Machine-learning estimates, not calculations

Compound  Method  Remark  Work of separation [J/m²]
body-centered cubic Mo(100)/SiO₂(110) [I4̄2d] interface  surrogate r2SCAN+rVV10  this method failed a lab check: work of separation  2.3
tetragonal TiAl(001)/cubic CuI(110) interface  surrogate r2SCAN+rVV10  this method failed a lab check: work of separation  2
body-centered cubic Na(110)/tetragonal CoGa₃(111) interface  surrogate r2SCAN+rVV10  -  1.2
SnSe(100) [Pnma]/triclinic In₄Sn₃O₁₂(001) interface  surrogate r2SCAN+rVV10  -  0.9
Cmcm TlI(010) on I-42d CuGaSe2(101)  surrogate r2SCAN+rVV10  -  0.4
Fm-3m NdSe(100) on Pmmm KAuO2(010)  surrogate r2SCAN+rVV10  this method failed a lab check: work of separation  0.4
hexagonal Ru(101̄0)/cubic PbSe(100) interface  surrogate r2SCAN+rVV10  this method failed a lab check: work of separation  2.2
Fm-3m ThN(100) on P63/mmc Tc(10-11)  surrogate r2SCAN+rVV10  -  3.3
Cmc21 Gd3GaO6(110) on Pnma GeS(100)  surrogate r2SCAN+rVV10  -  0.5
CaCu5-type ThIr₅(101̄0)/loellingite FeAs₂(001) interface  surrogate r2SCAN+rVV10  this method failed a lab check: work of separation  3.4
Fm-3m ZrN(100) on Pnma IrSi(101)  surrogate r2SCAN+rVV10  -  2.5
B2 NdHg(100)/orthorhombic ScGe₂(001) interface  surrogate r2SCAN+rVV10  -  2.3
cubic ZnSe₂(100)/tetragonal AgLaOS(001) interface  surrogate r2SCAN+rVV10  -  0.8
cubic Sc₃InN(100)/CaFe2O4-type SrY₂O₄(001) interface  surrogate r2SCAN+rVV10  this method failed a lab check: work of separation  1.6
cubic Co₂MnSi(110)/antifluorite Rh₂P(100) interface  surrogate r2SCAN+rVV10  -  4.5
Fm-3m ThN(111) on P41212 SiO2(101)  surrogate r2SCAN+rVV10  this method failed a lab check: work of separation  3.2